Estimates, from a fitted model

Per our discussion, Sc₂CI₂ has an ML-estimated refractive index of 2.98.

As discussed, the ML-estimated index n of BrO₃Cl is 1.8.

Ba₅MnH₅O₆, ML-estimated refractive index: 1.90 (RT)